Estimates, from a fitted model

compound | ML-estimated thermal conductivity [W/m·K]
Na4Se14Zr3: 1.22
Ba4ClO8Sb3: 1.24
CoS3: 8.1
DyKO8Te2: 2.70
Ga0.05Cd0.95O: 5.6
TlFe0.17Sn1.83Se4: 0.55
Zn0.81Be0.19O: 13.3
YZrSi: 12.5
As3Na2RbS6: 1.04
Ce1.92Gd0.08O3 (#164): 2.98
Ir0.78Cr0.22O2: 45.0
Br4Cl3CrGe: 0.91
Ga0.95Ho0.05BO3: 9.5
F3RbSr: 2.37
Ca3Nd4O9: 1.84
KBiTe4Se6: 0.55
Tl3P5O14: 1.49
Ta3Bi3H4O14: 1.35
CeSbSe1.5S0.5O: 0.72
Ca4GdAl3O10: 2.09
CaFeNiP2: 10.6
Sm1.98Cu0.02O3: 3.30
As2NiZr6: 13.0
AsFeTe (#198): 6.7